crystal, symmetry, method, K0 [GPa]
NaScF4, "P31, No. 144", ML-DFT (r2SCAN), 69
Li2SiF5, "Cc, No. 9", ML-r2SCAN+U, 34.4